Estimates, from a fitted model

Columns: ML-estimated E_g [eV]; ML-estimated heat conductivity [W/(m K)]
La0.0105Cd0.273Fe0.1645Pb0.552F2 = 3.80, 0.9
NaGeAsS4 = 2.46, 1.2
RbAg2OS6 = 2.43, 0.55
NdTlS4 = 1.99, 1.0
MnBi3SbSe8 = 0.46, 0.65
C7H7Cl5Ce = 3.15, 2.2
KPrW2O8 = 4.19, 2.5
Zn0.97Cd0.03S = 3.57, 11
Zn0.94Cd0.06Te [F-43m] = 2.22, 6.1
Ba6Sc4Ni3O15 = 2.66, 2.5
Ag2Al5Bi2Lu3S16 = 1.97, 0.72
Ta2CuO6 = 2.59, 4.9
Dy2W5O13 = 0.91, 3.9
ZnB0.2Cr0.8O2 = 2.49, 2.7
HgBiSe2I = 1.43, 0.42
Li3DyN0.1Sb1.9 = 0.53, 2.0
MoH7C7S4O = 2.06, 2.3
BaZr4(AsO4)6 [R-3] = 5.02, 3.3
Ba2V0.5P0.5S3N = 1.62, 1.0
Si0.08Bi0.92Se = 0.44, 0.59
Be0.3Ba0.7Te = 2.46, 1.2
La4Fe2O9 = 2.86, 3.7
Al0.61Y0.39H3 = 3.56, 4.3
As0.16N3.84Si3 = 5.08, 37